Calculated results with some random noise added

With approximate HSE06, we obtain for the 1NN complex of La on the Al sublattice with Mg occupying one Al site in sapphire (Al2O3) an energy of the 0/-1 transition above the valence band top of 1.39 eV.
Calculations on the nearest-neighbour configuration of the S-on-O substitution and C on the Si sublattice in α-quartz SiO2 [P3221] with approximate HSE06 (remark: C_Si–S_O can rearrange into a lower defect; the host may rearrange around C_Si–S_O(+2)) yield a +2/+1 level relative to the VBM of 1.1 eV.
Calculations on the P_S-Ta_Mo complex in 2H-MoS2 with approximate HSE06 yield a position of the -1/-2 level above the VBM of 0.57 eV.
Calculations on Si replacing a Ge atom next to a missing Ge atom in germanium with approximate HSE06 (remark: Si_Ge–v_Ge(-4) is lower with its parts further apart; at or just beyond a band edge in HSE06) yield a E(-3/-4) − E_VBM of 0.43 eV.
With approximate HSE06, we obtain for a nearest-neighbor pair of a vacant Zr site and Nb in place of one Zr atom in monoclinic ZrO2 [P21/c] (remark: the host may rearrange around Nb_Zr–v_Zr(0)) a ε(0/-3) referenced to the valence band edge of 1.83 eV.
With approximate HSE06, we obtain for a complex of titanium substituting for silicon and a missing silicon atom in 4H-SiC (remark: Ti_Si–v_Si(+1) can rearrange into a lower defect; Ti_Si–v_Si(0) can rearrange into a lower defect; Ti_Si–v_Si can rearrange into a lower defect) a +1/0 level relative to the VBM of -0.11 eV.
Calculations on the Ge_La-N_O complex in hexagonal La2O3 with approximate HSE06 yield a location of ε(+2/0) above the valence band edge of 1.96 eV.
Calculations on a nearest-neighbor pair of a V_N vacancy and O on the N site in β-Si3N4 with approximate HSE06 yield a transition level above valence band (0/-1) of 3.54 eV.
Calculations on Al on C's site next to interstitial C in diamond with approximate HSE06 (remark: Al_C–C_i(+2) has rearranged away from the named sites) yield a transition level above valence band (+2/0) of 1.78 eV.
With approximate HSE06, we obtain for substitutional Sc on the Hf sublattice paired with substitutional Ti on the Hf sublattice in HfZrO4 [Pc] (an ordered alloy) (remark: the host may rearrange around Sc_Hf–Ti_Hf(+1); the host may rearrange around Sc_Hf–Ti_Hf(+2)) a transition level for +2/+1 relative to the VBM of 0.13 eV.
With approximate HSE06, we obtain for a complex of substitutional beryllium on the boron sublattice and magnesium substituting for boron in bulk hexagonal BN (remark: Be_B–Mg_B(+2) can rearrange into a lower defect; the host may rearrange around Be_B–Mg_B(+1)) an energy of the +2/+1 transition above the valence band top of 0.12 eV.
Calculations on zinc in place of one silicon atom in silicon with approximate HSE06 yield a ε(-1/-2) referenced to the valence band edge of 0.8 eV.
With approximate HSE06, we obtain for a complex of C on the N site and Hf at an Al site in wurtzite AlN a E(+1/0) − E_VBM of 1.09 eV.
With approximate HSE06, we obtain for Mg on Al's site next to N on O's site in rhombohedral LaAlO3 a (+3/+2) level measured from the valence band maximum of 0.95 eV.
Calculations on the Si_Ga-V_Ga complex in zinc-blende GaP with approximate HSE06 (remark: Si_Ga–v_Ga can rearrange into a lower defect) yield a ε(+1/0) − E_V of -0.3 eV.
Calculations on the first-neighbour pair formed by a vacancy left by a missing O atom and Mg occupying one Hf site in baddeleyite-type HfO2 with approximate HSE06 yield a position of the 0/-1 level above the VBM of 4.2 eV.
With approximate HSE06, we obtain for W substituting for In directly beside a single O interstitial in crystalline InGaZnO4, with Ga and Zn ordered in rows a +3/+1 level, VBM-referenced of 1.22 eV.
Calculations on a complex of lithium on the zinc site and tin on the zinc site in wurtzite ZnO with approximate HSE06 (remark: at or just beyond a band edge in HSE06) yield a +1/0 charge-state transition energy above the VBM of 1.74 eV.
Calculations on a nearest-neighbor pair of a hydrogen interstitial and yttrium on the tin site in α-SnO [P4/nmm] with approximate HSE06 (remark: at or just beyond a band edge in HSE06) yield a location of ε(+2/0) above the valence band edge of -0.07 eV.
With approximate HSE06, we obtain for arsenic in place of one gallium atom paired with magnesium in place of one gallium atom in zinc-blende GaAs [F-43m] a transition level for 0/-1 relative to the VBM of 0.75 eV.
Calculations on a vacant N site in hexagonal GaN with approximate HSE06 (remark: at or just beyond a band edge in HSE06) yield a E(0/-1) − E_VBM of 2.76 eV.
With approximate HSE06, we obtain for the Al_In-C_O pair in bixbyite In2O3 (remark: Al_In–C_O(+6) may not be converged) a transition level above valence band (+6/+4) of 1.44 eV.
Calculations on the O vacancy paired with the O vacancy in zircon-type HfSiO4 with approximate HSE06 yield a +4/+2 level relative to the VBM of 3.75 eV.
With approximate HSE06, we obtain for the Al-on-Y substitution adjacent to an empty O lattice site in bixbyite Y2O3 a thermodynamic -1/-2 level above the valence band of 4.99 eV.